| formula | functional | remark | hole barrier from the first layer into the second [eV] |
|---|---|---|---|
| Al₀.₆₈₇₅Ga₀.₃₁₂₅P/zinc sulfide, pseudomorphic on GaAs(001) | ML-HSE06+SOC | this method failed a lab check | 0.69 |